Estimated by a model fitted to DFT

| Crystal | Space group | System | Theory | Result |
|---|---|---|---|---|
| 4H-silicon carbide | - | tungsten substitutional on silicon next to a fluorine substitutional on carbon (W_{Si}–F_{C}) | ML-DFT-HSE06 | binding energy (positive if bound) for F_{C}[0] + W_{Si}[0] -> (F_{C}-W_{Si})[0] 2.18 eV |
| monoclinic hafnium oxide | P2₁/c | phosphorus substitutional on hafnium next to a lanthanum substitutional on hafnium (P_{Hf}–La_{Hf}) | surrogate DFT-HSE06 | binding energy (positive if bound) for neutral pair from neutral constituents 4.4 eV |
| HZO (HfZrO₄) | Pc | antisite oxygen on the hafnium sublattice next to a beryllium substitutional on zirconium (O_{Hf}–Be_{Zr}), compositionally ordered alloy | surrogate DFT-HSE06 | binding energy (positive if bound) for Be_{Zr}[1-] + O_{Hf}[1+] -> (Be_{Zr}-O_{Hf})[0] 1.46 eV |